Tl2Si5O11 (P2_1/m, monoclinic), (100) facet
functional: ML-r²SCAN+U
VBM depth below vacuum: 6.22 eV

Ca2TeCl2 (Cmc2_1, orthorhombic), (111) facet
functional: ML-r²SCAN
VBM depth below vacuum: 5.35 eV

double perovskite Sr2MgUO6, (010) facet
functional: ML-r²SCAN+U
VBM depth below vacuum: 5.87 eV

RuO(NO3)2 (P2_1/c, monoclinic), (001) facet
functional: ML-r²SCAN+rVV10
VBM depth below vacuum: 7.39 eV

Mg3ZnO4 (Pmmm, orthorhombic), (110) facet
functional: ML-r²SCAN+U
VBM depth below vacuum: 5.17 eV

CaMnSiS4 (P2_1, monoclinic), (100) facet
functional: ML-r²SCAN
VBM depth below vacuum: 5.92 eV

Na4Pb2Te5 (P-1), (001) surface
functional: ML-r²SCAN
VBM depth below vacuum: 4.53 eV

Ca3ScO4F (R-3, rhombohedral), (01-12) facet
functional: ML-r²SCAN
VBM depth below vacuum: 4.48 eV